rhombohedral Ag2Br6Zr(11-26) surface [R-3]; ML-r2SCAN+D4; γ_surf: 0.18 J/m²
P2S5 [C2/m], Cr on P's site; ML-HSE06 (remark: further charges may be stable); (1+/0) CTL above the VBM: 0.01 eV
hexagonal lanthanum monotelluride [P63/mmc], La_i diffusion, path: the easiest; ML-r2SCAN on a learned potential's paths; migration energy: 0.73 eV
Ba2CdSbP [P21/m]; ML-r²SCAN; ion-clamped dielectric constant (r²SCAN): 9.2
Li2O [Fddd], Li vacancy; ML-DD-RSH-CAM (remark: further charges may be stable); (1+/0) CTL above the VBM: 1.37 eV
amorphous germanium-silicon-arsenic-sulfur (15 at.% Ge, 16 at.% Si, 14 at.% As and 55 at.% S); ML-r2SCAN+rVV10 (remark: a learned potential made the glass); ρ: 2.71 g/cc
LiFeGe [P21/m]; ML-r²SCAN; bulk modulus B_0: 60 GPa
orthorhombic HfMg5Pt6 [Immm]; ML-r²SCAN; shear modulus: 62 GPa
ScIr6Cu [P4/mmm]; ML-r²SCAN; shear modulus: 114 GPa
orthorhombic GeNi14P14TaV2 [Fmm2]; ML-r²SCAN (remark: without LO-TO splitting); top zone-centre optical mode: 456 cm^-1
ErSi on 6H-SiC(000-1); ML-r2SCAN with HSE06 band edges (remark: this method failed a lab check; 4f levels left out); Schottky barrier Φ_n: 2.01 eV
a-Si18.2La11.3Y9.3O49N12.2; ML-HSE06 (remark: a learned potential made the glass); estimated band gap including tail states: 4.47 eV
SrTiO3/PbSn0.25Ti0.75O3 heterojunction grown on NaNbO3(001); an ML model of a dielectric-dependent hybrid+SOC (remark: this method failed a lab check); CBM of the second layer relative to the first layer: -0.12 eV
1L-HfS2/V(110) interface; ML-r2SCAN+rVV10 with HSE06 band edges (remark: this method failed a lab check); Schottky barrier Φ_n: 0.50 eV
tetragonal Na2S6Zn5(100) surface [P-4m2], from the bulk band edges; ML-HSE06; E_vac − E_VBM: 6.08 eV
orthorhombic CaS3Sn2 [Pcca]; ML-DD-r2SCANH with spin-orbit coupling; estimated band-gap energy: 1.48 eV
BaLaInSiO6 [F-43m]; ML-HSE06; electronic contribution to the dielectric constant: 4.08
trigonal P2S8Sr3(10-10) surface [P-3m1], from the bulk band edges; ML-HSE06; E_vac − E_VBM: 5.71 eV
rhombohedral Bi2LiTe4 [R-3m]; ML-r2SCAN+rVV10; bare plasma frequency ω_pl: 2.85 eV
HoInO3 [Cmce]; ML-r²SCAN; average lattice thermal conductivity κ_L at 300 K without isotope scattering (Boltzmann transport equation, r2SCAN): 6.3 W/(m·K)
orthorhombic Ca5Ga9(201) surface [Cmmm]; ML-r²SCAN; work function φ: 3.44 eV
two-layer CrCuP2S6; ML-r2SCAN+rVV10 (remark: this method failed a lab check); work of adhesion (W_ad): 0.268 J/m²
interface between LaSn3 and InGaP2(001); ML-r2SCAN with HSE06 band edges (remark: this method failed a lab check); Schottky barrier Φ_n: 0.64 eV
triclinic In6S19Sn8 [P1]; ML-r²SCAN; shear modulus: 17.0 GPa
Au2Sb3 [R-3m]; ML-r2SCAN+D4; shear modulus: 23.8 GPa
1L-α-In2Se3 (tetrahedral In down)/Ru(0001) interface; ML-r2SCAN+rVV10 with HSE06 band edges (remark: this method failed a lab check); Schottky barrier Φ_n: 0.15 eV
cobalt-zinc-niobium-iron metallic glass (27 at.% Co, 26 at.% Zn, 24 at.% Nb and 23 at.% Fe); ML-r²SCAN (remark: a learned potential made the glass); ρ: 8.35 g/cc
rhombohedral AgInO2(01-12) on a cubic CaF2(110) substrate, lattice match 2; ML-r2SCAN+rVV10 with HSE06 band edges; VBM of the film relative to the substrate: 3.67 eV
monoclinic Ba2MgN6Si2Sr2 [C2/c]; ML-r²SCAN; formation energy from the elements: -1.17 eV/atom
NaLaP2S6 [P-31c], (10-10) surface; ML-r²SCAN; γ_surf: 0.21 J/m²
AlAs0.0625P0.9375/GaAs0.375P0.625 heterojunction grown on In0.1875Al0.8125P(001); ML-HSE06+SOC (remark: this method failed a lab check); VBM of the first layer relative to the second layer: -0.74 eV
AgTaO3/Ba0.5Sr0.5TiO3 heterojunction grown on SrTiO3(001); an ML model of a dielectric-dependent hybrid+SOC (remark: this method failed a lab check); VBM of the first layer relative to the second layer: 0.29 eV